Rough figures, taken from calculations and perturbed at random

formula; space group; case; theory; remark; result
4H-SiC; P63mc; C at a site normally held by Si and the C_i defect side by side; approximate HSE06; -; binding energy (positive if they attract) (C_Si(0) + C_i(-1) → C_Si–C_i(-1)) 3.68 eV
monoclinic ZrO2; P21/c; vacancy left by a missing O atom adjacent to Mg at a site normally held by Zr; approximate HSE06; -; binding energy of the complex formed via Mg_Zr(-2) + v_O(0) → Mg_Zr–v_O(-2) -0.07 eV
wurtzite GaN; -; As on N's site next to Ca on Ga's site; approximate HSE06; As_N–Ca_Ga can rearrange into a lower defect; binding energy of the pair in charge state +3 1.34 eV
HfZrO4; Pc; N occupying one O site adjacent to Mg occupying one Hf site, an ordered alloy; approximate HSE06; "the host may rearrange around Mg_Hf–N_O(0); the host may rearrange around Mg_Hf(0)"; binding energy, neutral complex from neutral partners 3.38 eV
monoclinic HfO2; -; complex of substitutional Sr on the Hf site and one Lu atom in place of a host Hf atom at nearest-neighbour separation; approximate HSE06; "the host may rearrange around Lu_Hf–Sr_Hf(0); the host may rearrange around Sr_Hf(+1)"; fixed-charge binding energy (q = 0) 0.84 eV
low quartz (SiO2); -; Sn-on-Si substitution and the O interstitial side by side; approximate HSE06; the host may rearrange around Sn_Si–O_i(-1); binding energy (positive if they attract) (Sn_Si(0) + O_i(-1) → Sn_Si–O_i(-1)) 0.86 eV
zinc-blende GaAs; F-43m; nearest-neighbour configuration of the Se_As substitutional defect and the O-on-As substitution; approximate HSE06; the host may rearrange around O_As–Se_As(0); binding energy evaluated at mid-gap 0.33 eV
bulk hexagonal BN; -; Si on B's site next to a vacancy of B; approximate HSE06; v_B can rearrange into a lower defect; energy gain upon Si_B(+1) + v_B(-1) → Si_B–v_B(0) 2.44 eV
β-Ga2O3; -; O_i interstitial beside substitutional zirconium on the gallium sublattice; approximate HSE06; -; binding energy (positive if they attract) (Zr_Ga(+1) + O_i(-2) → Zr_Ga–O_i(-1)) 2.26 eV
diamond cubic Si; -; Sb on Si's site next to a vacancy of Si; approximate HSE06; -; association energy for Sb_Si(+1) + v_Si(-1) → Sb_Si–v_Si(0) 1.23 eV
diamond; -; V_C-H_i pair; approximate HSE06; -; pair binding energy at total charge 0 6.1 eV
bixbyite In2O3; Ia-3; vacancy left by a missing In atom with the Ga_In substitutional defect as its nearest neighbour; approximate HSE06; -; binding energy (positive if they attract) (Ga_In(0) + v_In(-1) → Ga_In–v_In(-1)) 0.4 eV